{"compound": "KCs3S2", "space_group": "Cmcm", "method": "ML-r2SCAN", "modulus of rigidity (G) [GPa]": 7}
{"compound": "CaPoO3", "space_group": "R-3", "method": "ML-r2SCAN", "modulus of rigidity (G) [GPa]": 38}
{"compound": "Ba7CoB6O18", "space_group": "R-3", "method": "ML-r2SCAN+U", "modulus of rigidity (G) [GPa]": 30}
{"compound": "RhSr2K3O6", "space_group": "C2/m", "method": "ML-r2SCAN+D4", "modulus of rigidity (G) [GPa]": 37}